Estimated by a model fitted to DFT

estimated HSE06 run on silicon, Sb_Si substitution paired with interstitial Na finished: binding energy with the Fermi level at the valence band's top = -0.39 eV
surrogate HSE06 run on bixbyite Sc2O3, Ni on Sc's site next to Zr on Sc's site (remark: shallow levels aren't counted) finished: transition level above valence band (+2/+1) = 0.69 eV
estimated HSE06 run on orthorhombic Si2N2O, nearest-neighbor pair of a V_N vacancy and substitutional magnesium on the silicon sublattice finished: energy lowering upon pairing, Mg_Si(-1) + v_N(+1) → Mg_Si–v_N(0) = 2.89 eV
ML-HSE06 run on 2H-WS2 (P63/mmc), nearest-neighbour pair of Sr at a site normally held by W and the Nb-on-W substitution finished: binding energy (positive if they attract) (between neutral defects) = 0.48 eV